Compound	Space group	System	Theory	Formation energy E_f [eV]
KCu7O4	P1	neutral copper vacancy defect (Vac_Cu), Cu-rich chemical potentials	ML-r2SCAN	0.27
Ti9Hg2C6F4	P4/mmm	neutral fluorine vacancy defect (Vac_F), F-rich chemical potentials	ML-r2SCAN	4.73
Ge2ZrTiO6	P4mm	neutral O vacancy, O-rich	ML-r2SCAN	4.82
LaPd20Pb3	P-62m	neutral lead vacancy defect (Vac_Pb), Pb-rich chemical potentials	ML-r2SCAN	2.55
BaInAlTe4	P4/nbm	neutral tellurium vacancy defect (Vac_Te), Te-rich chemical potentials	ML-r2SCAN+rVV10	2.25
Tl3In3Ga2N8	P1	neutral N vacancy, N-rich	ML-r2SCAN	-0.14
Ba3Ag4Sn4	Immm	neutral barium vacancy defect (Vac_Ba), Ba-rich chemical potentials	ML-r2SCAN	3.47
MoPd2	I4/mmm	neutral palladium vacancy defect (Vac_Pd), Pd-rich chemical potentials	ML-LDA	2.07
Ba2LuFeSe5	Pnma	neutral selenium vacancy defect (Vac_Se), Se-rich chemical potentials	ML-r2SCAN+rVV10	2.67
BaNa4SrSn2Te8	P-1	neutral Te vacancy, Te-rich	ML-r2SCAN	1.05
MgRuSb	P4/nmm	neutral ruthenium vacancy defect (Vac_Ru), Ru-rich chemical potentials	ML-r2SCAN	0.45
Y4Pd7Ge6	Im-3m	neutral palladium vacancy defect (Vac_Pd), Pd-rich chemical potentials	ML-r2SCAN	1.79